Task: estimate the ML-r2SCAN result for the (0001) surface of ZnZrO3 (R-3).
Answer: ionization potential 6.78 eV

Q: What does ML-r2SCAN give for the (0 2 1) Cd₇Ca₈As₆Se₆ surface (Cm)?
A: The ionization potential is 4.24 eV.

Task: estimate the ML-r²SCAN+rVV10 result for the (011̄1) Zn₂CaP₂ surface (P3̄m1).
Answer: ionization potential 4.03 eV

Q: What does ML-r2SCAN give for the (0001) BaCa₃Te₄ surface (R3̄m)?
A: The ionization potential is 3.73 eV.

Task: estimate the ML-r2SCAN result for the (1 1 0) NbCoO₄ surface (Cc).
Answer: ionization potential 6.84 eV

Task: estimate the ML-r2SCAN result for the (1 0 0) CoCsCaN₂ surface (C2/m).
Answer: ionization potential 1.47 eV

Task: estimate the ML-r2SCAN result for a (2 1 0) slab of barium hydroxybromide (Ba(OH)Br) (Pnma).
Answer: ionization potential 6.16 eV

Task: estimate the ML-r2SCAN result for the (1 0 0) Ge₂SiN₄ surface (P2/m).
Answer: ionization potential 6.29 eV

Task: estimate the ML-r2SCAN result for the (101) surface of Sr2In2O5 (Pnma).
Answer: ionization potential 4.60 eV

Q: What does ML-r2SCAN give for the (011) surface of SrAu2SnTe4 (C2221)?
A: The ionization potential is 5.49 eV.

Task: estimate the ML-r2SCAN result for the (0 1 0) Ga₂DySmO₆ surface (Pmn2₁) (remark: 4f levels left out).
Answer: ionization potential 6.64 eV

Task: estimate the ML-r²SCAN+rVV10 result for the (1 1 0) HfMgN₂ surface (Pna2₁).
Answer: ionization potential 3.95 eV

Task: estimate the ML-r²SCAN+rVV10 result for the (0 1 0) Na₂AgAl₃P₆Se₁₈ surface (P1̄).
Answer: ionization potential 5.65 eV

Task: estimate the ML-r²SCAN+rVV10 result for the (0 0 1) AgLiKSbSe₄ surface (P4̄2₁m).
Answer: ionization potential 5.33 eV

Q: What does ML-r²SCAN+rVV10 give for the (1 0 0) LaKSiTe₄ surface (P2₁)?
A: The ionization potential is 4.57 eV.

Task: estimate the ML-r2SCAN result for the (10-11) surface of CdAuPb2Cl6 (R-3).
Answer: ionization potential 6.33 eV

Task: estimate the ML-r²SCAN+U result for the (0 1 0) UNiBa₂O₆ surface (P2₁/c).
Answer: ionization potential 5.49 eV

Task: estimate the ML-r²SCAN+rVV10 result for the (0 0 1) TaScSi₂O₈ surface (I4̄m2).
Answer: ionization potential 7.84 eV

Q: What does ML-r²SCAN+rVV10 give for the (100) surface of Ag2SiTeS2 (P-1)?
A: The ionization potential is 5.48 eV.

Q: What does ML-r2SCAN give for the (011̄8) Sn₄Se₃S₅ surface (R3m)?
A: The ionization potential is 6.05 eV.

Q: What does ML-r²SCAN+rVV10 give for the (1 1 0) Cd₁₀TeSe₈S surface (P4̄3n)?
A: The ionization potential is 5.93 eV.

Q: What does ML-r²SCAN+U give for the (1 0 0) Mn₃Li₂F₈ surface (Cmmm)?
A: The ionization potential is 6.07 eV.

Task: estimate the ML-r2SCAN result for the (0 1 0) Bi₈Ti₆CaAsO₂₇ surface (P1).
Answer: ionization potential 5.54 eV

Q: What does ML-PBEsol give for the (1 1 0) Zr₂TiO₆ surface (C2/c)?
A: The ionization potential is 7.25 eV.